Machine-learning estimates, not calculations

According to ML-predicted DFT (r2SCAN), Co_i migration in 3C-silicon carbide (F-43m) (q=+1) has a migration barrier of 2.76 eV.